A fitted model's guesses for possibly hypothetical materials (not first-principles results)

| crystal | symmetry | theory | remark | r2SCAN gap without the coupling [eV] |
|---|---|---|---|---|
| Rb2SrNb2O7 | C2/m | ML-DFT-r2SCAN | - | 2.24 |
| SrPtO3 | P4/nmm | ML-DFT-r2SCAN | - | 0.32 |
| VO5Cl | Cc | ML-DFT-r2SCAN | - | 1.83 |
| γ-orthorhombic boron | - | ML-DFT-r2SCAN | - | 1.64 |
| BiYO3 | R-3 | ML-DFT-r2SCAN | - | 3.31 |
| MgCs2O2 | C2/m | ML-DFT-r2SCAN | - | 2.89 |
| Tl5Cs3Br8 | R-3m | ML-DFT-r2SCAN | - | 3.13 |
| GaAgLa2S5 | Cmc21 | ML-DFT-r2SCAN | - | 1.57 |
| W2KSbO8 | I4122 | ML-DFT-r2SCAN | - | 3.40 |
| Pb8Na4KCs3Br24 | Cm | ML-DFT-r2SCAN | - | 2.97 |
| K10H4I3Cl3O4 | P-1 | ML-DFT-r2SCAN | - | 4.37 |
| Cs6BeBi2Te | R-3m | ML-DFT-r2SCAN | - | 1.30 |
| AgZrF5 | C2/c | ML-DFT-r2SCAN | - | 3.41 |
| AgRb2Cs3Sb2 | R-3m | ML-DFT-r2SCAN | - | 1.46 |
| Ag3LiSe2 | P21212 | ML-DFT-r2SCAN | - | 0.42 |
| ZnMo2Re2S8 | Imm2 | ML-DFT-r2SCAN | - | 1.12 |
| Ba8H24O12Ge8 | R-3 | ML-DFT-r2SCAN | - | 3.69 |
| Ga7Al3TiO17 | P-1 | ML-DFT-r2SCAN | - | 3.39 |
| LiGaW2O8 | P2/c | ML-DFT-r2SCAN | - | 3.61 |
| ThNa2Rb2Se4 | P21 | ML-DFT-r2SCAN | - | 2.72 |
| RhScCuO4 | Imma | ML-DFT-r2SCAN | - | 0.30 |
| RaHoAgBi2Sb2O9 | C2/m | ML-DFT-r2SCAN | 4f levels left out | 1.76 |
| Ba3TeSe2 | P-3m1 | ML-DFT-r2SCAN | - | 2.01 |
| SnCo2BaTe4 | I222 | ML-DFT-r2SCAN | - | 0.33 |